Approximate values from a learned model for possibly hypothetical materials:

We ran ML-r²SCAN+rVV10 on Ge5H5BrCuN3O2 in P21/c and found that its elastic constant (C33) is 34 GPa.